According to ML-r2SCAN meta-GGA, a Bi/BP(001) Schottky junction has an interfacial energy per unit area (γ_int) of 1.04 J/m².
According to ML-r2SCAN meta-GGA, a MgRh/GaN(0001) Schottky junction has an interfacial energy per unit area (γ_int) of 1.48 J/m².
According to ML-r2SCAN meta-GGA, an YSb/H-terminated diamond(111) Schottky junction has an interfacial energy per unit area (γ_int) of 0.09 J/m².
At the ML-r2SCAN meta-GGA level, a PdGe/InAlP2(110) Schottky junction shows an interfacial energy per unit area (γ_int) of 0.79 J/m².
At the ML-r2SCAN meta-GGA level, CoGa3 on AlN(000-1) shows an interfacial energy per unit area (γ_int) of 1.78 J/m².
At the ML-r2SCAN meta-GGA level, a SrGe/InGaP2(001) Schottky junction shows an interfacial energy per unit area (γ_int) of -0.43 J/m².
According to ML-r2SCAN meta-GGA, a TiAl/Si(100) Schottky junction, with interfacial Te has an interfacial energy per unit area (γ_int) of 0.62 J/m².
At the ML-r2SCAN meta-GGA level, a C49-TiSi2/AlN(10-10) Schottky junction shows an interfacial energy per unit area (γ_int) of 2.07 J/m².
According to ML-r2SCAN meta-GGA, HfSi on GaN(10-10) has an interfacial energy per unit area (γ_int) of 0.95 J/m².
According to ML-r2SCAN meta-GGA, a RhBi/3C-SiC(110) Schottky junction has an interfacial energy per unit area (γ_int) of 1.51 J/m².
According to ML-r2SCAN meta-GGA, an Yb/Ge(100) Schottky junction has an interfacial energy per unit area (γ_int) of -1.82 J/m².
According to ML-r2SCAN meta-GGA, a Ti3SiC2/CdSe(0001) Schottky junction has an interfacial energy per unit area (γ_int) of -1.71 J/m².
According to ML-r2SCAN meta-GGA, Y3Si5 on α-Ga2O3(0001) has an interfacial energy per unit area (γ_int) of -4.07 J/m².
At the ML-r2SCAN meta-GGA level, a Mg2La/4H-SiC(000-1) Schottky junction shows an interfacial energy per unit area (γ_int) of 1.12 J/m².
At the ML-r2SCAN meta-GGA level, a Pd2B/AlGaSb2(110) Schottky junction shows an interfacial energy per unit area (γ_int) of 0.00 J/m².
According to ML-r2SCAN meta-GGA, ZrZn on AlN(0001) has an interfacial energy per unit area (γ_int) of 1.86 J/m².